Compound; Symmetry; System; Functional; Remark; Result
ZrNi on Si(110); -; -; ML-r2SCAN with HSE06 band edges; this method failed a lab check; electron barrier 0.38 eV
Tb3CuSiS7; P63; interstitial hydrogen atom; an ML model of the study of a defect (r2SCAN+rVV10, against HSE06's band edges); further charges may be stable; defect's formation energy in mid-gap, under the growth that favours it 1.82 eV
ZrAs; R3m; (10-11)-oriented surface; ML-DFT (r2SCAN); -; work function 3.70 eV
amorphous S11Sb14Te75; -; -; ML-r2SCAN+rVV10; a learned potential made the glass; formation energy 0.06 eV/atom
Y in Ni at 700 K; -; -; ML-DFT (r2SCAN); -; free energy of segregation to grain boundaries -1.68 eV
two-layer YOCl2 slab; -; -; ML-r2SCAN+rVV10; this method failed a lab check; work of separation 0.234 J/m²
amorphous Ag14Ga12Se74; -; -; ML-r2SCAN with HSE06's shift; "a learned potential made the glass; this method failed a lab check"; estimated Tauc gap 0.91 eV
Pd8SnTe2; C2/m; -; ML-DFT (r2SCAN); -; plasma frequency 3.78 eV
Al; Fm-3m; dilute Ca solute; ML-DFT (r2SCAN); -; heat of solution from its element 0.26 eV
CaGe(BO3)2; R-3; -; ML-DFT (r2SCAN); -; mean electron mass 1.11 m_e
In2(CN2)3; R-3c; -; ML-DFT (r2SCAN); -; static permittivity 9.1
CsCu2Bi2; Cmcm; (1 5 1)-oriented surface; ML-r2SCAN+rVV10; -; surface energy 0.40 J/m2
monoclinic NbAs2(10-1)/tetragonal GeO2(100) interface, lattice match 2; -; -; ML-r2SCAN+rVV10; this method failed a lab check; work of separation 0.50 J/m²
bilayer PNbS4; -; -; ML-r2SCAN+rVV10; this method failed a lab check; work of separation 0.257 J/m²
amorphous Ge43Se34Te23; -; -; ML-r2SCAN+rVV10; a learned potential made the glass; formation energy -0.06 eV/atom
junction between Si1−xGex (x = 0.90625) and Si1−xSnx (x = 0.0625) on a (001) In0.375Al0.625As substrate; -; -; ML-HSE06 + SOC; this method failed a lab check; hole barrier from the first layer into the second 0.42 eV
BaCu3; Pm-3m; (2 2 1)-oriented surface; ML-r2SCAN+rVV10; -; surface energy 0.61 J/m2
FeCoNi3; Cmcm; (1 5 1)-oriented surface; ML-DFT (r2SCAN); -; adsorption energy of CH3 by r2SCAN 0.42 eV
Ba3ZnNb2O9; P-3m1; interstitial hydrogen atom; ML-hybrid DFT (HSE06); further charges may be stable; transition level above valence band (+1/0) 3.98 eV
YbY2Se4; Pnma; -; ML-r2SCAN+rVV10; -; shear modulus 31.8 GPa
LiIrSn2; Cmcm; (1 7 0)-oriented surface; ML-DFT (r2SCAN); -; surface energy 0.77 J/m2
K3LiF4; C2/m; -; ML-DFT (r2SCAN); -; estimated band gap 7.22 eV
TlGeF3; R3m; -; ML-DFT (r2SCAN); -; estimated band gap 3.75 eV
Mn3Pd7; I4/mmm; -; ML-DFT (r2SCAN); -; estimated band gap 0.00 eV
Lu3Ir in contact with a-HfSiO4; -; -; ML-DFT (r2SCAN); a learned potential made the glass; unrelaxed work of separation 2.72 J/m²
single-layer ZrS3 in contact with Au(110); -; -; ML-r2SCAN+rVV10; -; unrelaxed work of separation 0.71 J/m²
Pr2NiO4; I4/mmm; at 300 K; ML-DFT (r2SCAN); -; isotopically pure lattice thermal conductivity 4.0 W/(m K)
amorphous Co75La16B4Ta5; -; -; ML-DFT (r2SCAN); a learned potential made the glass; formation energy 0.07 eV/atom
La4YIn5; P4/mmm; -; ML-r2SCAN, quasi-harmonic to first order; -; mean linear thermal expansion at 300 K by r2SCAN 13.5 10⁻⁶/K
amorphous Y0.6Al0.4O1.09P0.27 on AlGaAs2; -; -; ML-r2SCAN with hybrid band edges; "a learned potential made the glass; this method failed a lab check"; electron barrier 1.19 eV
TaAu2; Immm; (0 1 3)-oriented surface; ML-DFT (r2SCAN); -; surface energy 1.72 J/m2
ScNiMg2; Cmcm; -; ML-DFT (r2SCAN); -; mean linear thermal expansion at 300 K 14.4 ppm/K